Estimated by a model fitted to DFT

Within estimated r²SCAN+rVV10, orthorhombic Ru₄Si₃(001) grown on cubic ScS(100) is found to have a work of interfacial separation of 2 J m-2.
Within estimated r²SCAN+rVV10, orthorhombic NbB(010) grown on orthorhombic HfGe₂(021) is found to have a work of interfacial separation of 3.7 J m-2.
Within estimated r²SCAN+rVV10, orthorhombic TaNi₃(010) grown on monoclinic As₂Se₃(010) (remark: this method failed a lab check: work of separation) is found to have a work of interfacial separation of 2.6 J m-2.
Fm-3m K2Se(111) on P42/nmc ZrO2(100) was studied in estimated r²SCAN+rVV10, where its work of interfacial separation equals 0.5 J m-2.
rhombohedral PdCoO₂(01-15) grown on hexagonal Sm(0001) was studied in estimated r²SCAN+rVV10, where its work of interfacial separation equals 4.6 J m-2.
Within estimated r²SCAN+rVV10, hexagonal V₂AlC(0001) grown on hexagonal Zr(0001) is found to have a work of interfacial separation of 4.4 J m-2.
tetragonal BaO₂(001) grown on orthorhombic CaSnO₃(001) was studied in estimated r²SCAN+rVV10, where its work of interfacial separation equals 0.8 J m-2.
rhombohedral B₆P(10-11) grown on cubic CsH(100) was studied in estimated r²SCAN+rVV10, where its work of interfacial separation equals 0.4 J m-2.